Machine-learning estimates, not calculations

Calculations on the hexagonal TaS2(0001)/orthorhombic InVO4(010) interface with surrogate r2SCAN+rVV10 (remark: this method failed a lab check: work of separation) yield a work of separation of 0.28 J/m².
Calculations on the tetragonal MnPt(101)/orthorhombic PbCl2(101) interface with surrogate r2SCAN+rVV10 (remark: this method failed a lab check: work of separation) yield a work of separation of 0.75 J/m².
With surrogate r2SCAN+rVV10, we obtain for Pm-3m VRh3(110) on Pm-3m TbZn(110) a work of separation of 4 J/m².
With surrogate r2SCAN+rVV10, we obtain for the tetragonal Mo5Si3(110)/cubic NaI(100) interface (remark: this method failed a lab check: work of separation) a work of separation of 0.77 J/m².
With surrogate r2SCAN+rVV10, we obtain for the cubic Sc3InN(110)/cubic Pd16S7(110) interface a work of separation of 3.89 J/m².
With surrogate r2SCAN+rVV10, we obtain for Pnma BaCu2S2(101) on I4/mmm SrO2(001) a work of separation of 0.42 J/m².
With surrogate r2SCAN+rVV10, we obtain for the cubic Rh(110)/cubic Pd(111) interface a work of separation of 3.93 J/m².
With surrogate r2SCAN+rVV10, we obtain for the hexagonal MoS2(0001)/trigonal SrMg2Sb2(0001) interface a work of separation of 0.4 J/m².
With surrogate r2SCAN+rVV10, we obtain for the tetragonal Cr5B3(101)/cubic SrMnO3(100) interface (remark: this method failed a lab check: work of separation) a work of separation of 3.87 J/m².
With surrogate r2SCAN+rVV10, we obtain for C2/m Al2O3(100) on I4/mmm K2MgH4(001) a work of separation of 0.38 J/m².
Calculations on the orthorhombic HfSi(210)/cubic RbI(100) interface with surrogate r2SCAN+rVV10 (remark: this method failed a lab check: work of separation) yield a work of separation of 0.53 J/m².
Calculations on the cubic LaRh2(110)/tetragonal Hf5Te4(110) interface with surrogate r2SCAN+rVV10 yield a work of separation of 2.53 J/m².
Calculations on the hexagonal SrPd5(11-21)/hexagonal Ti3AlC2(0001) interface with surrogate r2SCAN+rVV10 yield a work of separation of 4.34 J/m².
Calculations on Rh(111)/Ti-terminated Ti2AlC(0001) (211 MAX type) with surrogate r2SCAN+rVV10 (remark: this method has passed no lab check, and failed one on pairs that react) yield a work of separation of 6.13 J/m².
Calculations on the cubic GaSb(100)/cubic NiO(100) interface with surrogate r2SCAN+rVV10 yield a work of separation of 0.99 J/m².
Calculations on Fm-3m LaS(100) on Pnma SrIn2O4(100) with surrogate r2SCAN+rVV10 (remark: this method failed a lab check: work of separation) yield a work of separation of 2.23 J/m².